{"formula": "MgRhF6", "sg": "P312", "xc": "ML-r2SCAN meta-GGA", "hole mass [m_e]": 15.2}
{"formula": "Rb2SrSnO4", "sg": "I-4", "xc": "ML-r2SCAN meta-GGA", "hole mass [m_e]": 6.2}
{"formula": "Gd2TiO5", "sg": "Pnma", "xc": "ML-r2SCAN meta-GGA", "hole mass [m_e]": 3.18}
{"formula": "TlGaGe3O8", "sg": "Pmmn", "xc": "ML-r2SCAN meta-GGA", "hole mass [m_e]": 4.7}
{"formula": "Ba2ZrTe4", "sg": "Pbam", "xc": "ML-r2SCAN meta-GGA", "hole mass [m_e]": 0.52}
{"formula": "C9H14N2O4Pt", "sg": "P-1", "xc": "ML-r2SCAN+rVV10", "hole mass [m_e]": 8.1}
{"formula": "CaAl2HfO6", "sg": "P2_1/m", "xc": "ML-r2SCAN meta-GGA", "hole mass [m_e]": 2.22}
{"formula": "paradamite (Zn2(AsO4)(OH))", "xc": "ML-r2SCAN meta-GGA", "hole mass [m_e]": 3.5}